Estimates for ideal, clean interfaces

Ta4N5(001) with a Re(0001) overlayer
functional: estimated r2SCAN+rVV10
work of separation per unit area: 3 J m-2

IrO2(110) with a Pb(100) overlayer
functional: estimated r2SCAN+rVV10
work of separation per unit area: 1.8 J m-2

cubic BN(110) with a Li2Te(110) overlayer
functional: estimated r2SCAN+rVV10
work of separation per unit area: 0.4 J m-2

La3TaO7(001) with a PdGe(011) overlayer
functional: estimated r2SCAN+rVV10
remark: this method failed a lab check: work of separation
work of separation per unit area: 1.1 J m-2

K3Bi(0001) with a Cu2SnTe3(010) overlayer
functional: estimated r2SCAN+rVV10
remark: this method failed a lab check: work of separation
work of separation per unit area: 0.8 J m-2

Ba5Ta4O15(0001) with an YbPd(111) overlayer
functional: estimated r2SCAN+rVV10
remark: this method failed a lab check: work of separation
work of separation per unit area: 1.2 J m-2

R-3m NaYS2(10-14) on Fdd2 Au2O3(110)
functional: estimated r2SCAN+rVV10
work of separation per unit area: 2.5 J m-2

P4/mmm PdHg(101) on F-43m InSb(110)
functional: estimated r2SCAN+rVV10
remark: this method failed a lab check: work of separation
work of separation per unit area: 1.2 J m-2

F-43m BP(100) on Fm-3m Ar(111)
functional: estimated r2SCAN+rVV10
work of separation per unit area: 0.1 J m-2

Nb6C5(11-1) with a MnIr(112) overlayer
functional: estimated r2SCAN+rVV10
work of separation per unit area: 3.8 J m-2

P63mc MoN(11-20) on R-3m NaScO2(0001)
functional: estimated r2SCAN+rVV10
remark: this method failed a lab check: work of separation
work of separation per unit area: 0.6 J m-2

MgF2(100) with a cubic NbN(100) overlayer
functional: estimated r2SCAN+rVV10
remark: this method failed a lab check: work of separation
work of separation per unit area: 1 J m-2

Fe(100) with an In(110) overlayer
functional: estimated r2SCAN+rVV10
work of separation per unit area: 2.7 J m-2

Im-3m W(110) on F-43m GaAs(110)
functional: estimated r2SCAN+rVV10
remark: this method failed a lab check: work of separation
work of separation per unit area: 2.8 J m-2

Te(10-10) with a NbAu2(10-10) overlayer
functional: estimated r2SCAN+rVV10
remark: this method failed a lab check: work of separation
work of separation per unit area: 2.8 J m-2

CaAg(111) with a Fe(100) overlayer
functional: estimated r2SCAN+rVV10
work of separation per unit area: 2.1 J m-2

InGaO3(10-12) with a Sr4P2O(001) overlayer
functional: estimated r2SCAN+rVV10
work of separation per unit area: 1.1 J m-2

P-6m2 ZrTe(10-11) on Pnma NiSi(001)
functional: estimated r2SCAN+rVV10
work of separation per unit area: 2.6 J m-2

cubic ZrO2(110) with a Ge2As2Te5(0001) overlayer
functional: estimated r2SCAN+rVV10
work of separation per unit area: 0.5 J m-2

Pm-3m TiTc(110) on P6/mmm BaAg5(10-10)
functional: estimated r2SCAN+rVV10
work of separation per unit area: 2.4 J m-2

KCl(100) with a TaRu(110) overlayer
functional: estimated r2SCAN+rVV10
remark: this method failed a lab check: work of separation
work of separation per unit area: 0.7 J m-2

Li2Te(111) with a NbSi2(10-10) overlayer
functional: estimated r2SCAN+rVV10
remark: this method failed a lab check: work of separation
work of separation per unit area: 1 J m-2

XeF4(10-2) with a MnF2(100) overlayer
functional: estimated r2SCAN+rVV10
work of separation per unit area: 0.8 J m-2

Al(111) with a VB(010) overlayer
functional: estimated r2SCAN+rVV10
work of separation per unit area: 4.4 J m-2